For Na₂B₂, the room-temperature ML-estimated band gap is 3.39 electronvolts.
For Ba₂Nb₂O₇, the room-temperature ML-estimated band gap is 3.63 electronvolts.